# Learned estimates of DFT results

We ran ML-r2SCAN on Y₂RuB₁₀ (Pbam) and found that its formation energy with spin-orbit coupling is -0.59 eV/atom.